# Values estimated by a neural network for possibly hypothetical materials

1. SrB2O4 in Fd-3m: ML-r2SCAN strongest infrared line's intensity 3425 km/mol